Learned estimates of DFT results for known or invented materials (not simulated directly).

formula  method  remark  ⟨CN_cation⟩
non-crystalline silicon lanthanum magnesium oxide (La/(Si+La+Mg) = 0.26, Mg/(Si+La+Mg) = 0.19)  ML-r2SCAN+rVV10  a learned potential made the glass  5.0
amorphous Al34Hf34Mo32 oxynitride with 8% N  ML-r2SCAN+rVV10  a learned potential made the glass  5.3
non-crystalline TaPON (30.9 at.% Ta, 4.6 at.% P, 16.1 at.% O and 48.4 at.% N)  ML-r2SCAN+rVV10  a learned potential made the glass  5.1
non-crystalline tin aluminum zinc oxide (Al/(Sn+Al+Zn) = 0.4, Zn/(Sn+Al+Zn) = 0.11)  ML-r2SCAN+rVV10  a learned potential made the glass  5.3